Estimates for ideal, clean interfaces

1. P6/mmm LaZn5(10-10) on P-3m1 BaMg2P2(10-11): surrogate r2SCAN+rVV10 (remark: this method failed a lab check: work of separation) work of separation W_sep 1.21 J/m^2
2. orthorhombic AlGaN2(110) [wurtzite (10-10)] covered by cubic HoTl(110): surrogate r2SCAN+rVV10 (remark: this method failed a lab check: work of separation) work of separation W_sep 2.38 J/m^2
3. Pm-3m Ni3Si(111) on F-43m GaSb(111)B: surrogate r2SCAN+rVV10 (remark: this method failed a lab check: work of separation) work of separation W_sep 2.16 J/m^2
4. cubic GaAs(110) covered by hexagonal Hf5Ge3(10-11): surrogate r2SCAN+rVV10 (remark: this method failed a lab check: work of separation) work of separation W_sep 2.03 J/m^2
5. cubic BaNbO3(100) covered by cubic Co2MnSi(110): surrogate r2SCAN+rVV10 work of separation W_sep 2.06 J/m^2
6. cubic AgCl(110) covered by cubic Nb3Te(110): surrogate r2SCAN+rVV10 (remark: this method failed a lab check: work of separation) work of separation W_sep 2.56 J/m^2
7. Fm-3m YN(100) on Pa-3 MgTe2(100): surrogate r2SCAN+rVV10 work of separation W_sep 0.55 J/m^2
8. HfO2(100) (Pca21) covered by tetragonal Nb5Si3(100): surrogate r2SCAN+rVV10 (remark: this method failed a lab check: work of separation) work of separation W_sep 2.08 J/m^2
9. Fm-3m Al(111) on Ama2 Sr2SnS4(100): surrogate r2SCAN+rVV10 (remark: this method failed a lab check: work of separation) work of separation W_sep 0.51 J/m^2
10. hexagonal SrAg5(11-21) covered by rhombohedral B13C2(0001): surrogate r2SCAN+rVV10 work of separation W_sep 2.42 J/m^2
11. tetragonal LaSF(001) covered by cubic PbTe(100): surrogate r2SCAN+rVV10 work of separation W_sep 0.38 J/m^2
12. trigonal Ag2BaS2(0001) covered by hexagonal Zr3Al3C5(0001): surrogate r2SCAN+rVV10 (remark: this method failed a lab check: work of separation) work of separation W_sep 1.31 J/m^2
13. tetragonal Ti5Se4(100) covered by cubic Au(110): surrogate r2SCAN+rVV10 work of separation W_sep 1.59 J/m^2
14. Zr-terminated SrZrO3(101)–Co(0001) interface: surrogate r2SCAN+rVV10 (remark: this method failed a lab check: a work of adhesion's change between two substrates) work of separation W_sep 1.61 J/m^2
15. tetragonal AlInAs2(112) [zincblende (110)] covered by rhombohedral Ba3Nb2O8(01-12): surrogate r2SCAN+rVV10 work of separation W_sep 1.18 J/m^2
16. cubic Ca(111) covered by cubic Ni3Si(110): surrogate r2SCAN+rVV10 work of separation W_sep 3.15 J/m^2
17. tetragonal Rb2CaH4(001) covered by trigonal Sb2Te(0001): surrogate r2SCAN+rVV10 (remark: this method failed a lab check: work of separation) work of separation W_sep 0.19 J/m^2
18. rhombohedral RbLuSe2(10-14) covered by rhombohedral Sr2NI(10-14): surrogate r2SCAN+rVV10 work of separation W_sep 1.05 J/m^2
19. Pnma Ca2GeO4(100) on P21 Te2O5(001): surrogate r2SCAN+rVV10 work of separation W_sep 1.22 J/m^2
20. Fm-3m TaC(100) on Cmcm FeAl6(111): surrogate r2SCAN+rVV10 work of separation W_sep 1.88 J/m^2
21. P4132 Ta3Al2C(100) on Fm-3m PbSe(100): surrogate r2SCAN+rVV10 (remark: this method failed a lab check: work of separation) work of separation W_sep 1.75 J/m^2
22. orthorhombic YF3(010) covered by orthorhombic YSi(010): surrogate r2SCAN+rVV10 (remark: this method failed a lab check: work of separation) work of separation W_sep 0.73 J/m^2
23. cubic Mg2Sn(110) covered by tetragonal ZnSnAs2(110): surrogate r2SCAN+rVV10 work of separation W_sep 1.09 J/m^2
24. cubic RuAl(110) covered by cubic K(100): surrogate r2SCAN+rVV10 work of separation W_sep 1.21 J/m^2